Surrogate-model predictions

Q: What does ML-estimated HSE give for the Li–Cu complex (Li_i–Cu_Hf) in ferroelectric orthorhombic HfO2 (remark: shallow levels aren't counted)?
A: The (0/1-) CTL above the VBM is 1.61 eV.